Approximate values from a learned model for possibly hypothetical materials.

ML-r2SCAN meta-GGA run on Sc3NCl3 [I4132] finished: estimated band gap = 0.0 eV
ML-r2SCAN+rVV10 run on Td-MoTe2/monolayer phosphorene contact finished: unrelaxed W_sep = 0.3 J/m^2
ML-r2SCAN meta-GGA run on Sc3Fe13Pd4N5 [Pmm2] finished: plasma energy = 2.1 eV
ML-r2SCAN meta-GGA run on MgGaTe6Pd9Au2 [R3m], Pd_Te + Te_Pd antisite pair, charge: 0 finished: formation energy of a pair of neighbouring anti-site defects = 1.8 eV
ML-r2SCAN meta-GGA run on CaScSb2 [R-3m], (02-21) surface finished: γ_surf = 0.6 J/m^2
ML-DD-RSH-CAM run on ordered Cs3.5Rb1.5Si2Au4 [Cmce], substitutional Ni on the Au site (remark: further charges may be stable) finished: trap level Et − Ev (−/0) = 1.8 eV
ML-r2SCAN meta-GGA run on Rb21Ca3TiAs7O33 [P1] (remark: without LO-TO splitting) finished: top zone-centre optical mode = 850 cm⁻¹
ML-r2SCAN meta-GGA run on TiPd6Sn [P4/mmm] finished: plasma energy = 2.5 eV
ML-r2SCAN with HSE06's shift run on amorphous Ta61Ac39 oxide (remark: a learned potential made the glass; this method failed a lab check) finished: estimated Tauc gap = 5.0 eV
ML-r2SCAN with HSE06 band edges run on ZnBe3Mo4N8 [Cm], N self-interstitial, defect formation energy minimized over growth conditions (remark: further charges may be stable) finished: formation energy with the Fermi level at midgap = 4.5 eV
ML-r2SCAN meta-GGA run on ScMnSnS3 [P63/mmc] finished: E_form = -1.2 eV atom⁻¹
ML-r2SCAN meta-GGA run on Y3Au on amorphous Al2O3 with 4.5 O/nm² between them (remark: a learned potential made the glass; this method failed a lab check) finished: effective metal work function = 3.3 eV
ML-r2SCAN+rVV10 run on a-SiC0.538 (density 2.500 g/cm³) (remark: a learned potential made the glass) finished: elastic modulus (E) = 177 GPa
ML-r2SCAN+rVV10 on a learned potential's paths run on InSiSe3 [P-31m], Vac(Se) migration, ion charge: -2, path: the easiest finished: migration barrier Em = 1.5 eV
ML-r2SCAN meta-GGA run on La5Mn3C8 [P4/mmm] finished: K0 = 104 GPa
ML-r2SCAN meta-GGA run on Sc2NbB2 [P4/mbm] finished: shear modulus = 94 GPa